{"formula": "SrCu8Sc3", "sg": "R3m", "xc": "ML-DFT-r2SCAN", "universal anisotropy index": 0.177}
{"formula": "Bi5PSe5", "sg": "C2/m", "xc": "ML-r2SCAN+rVV10", "interband ε2 (3 eV)": 21.2}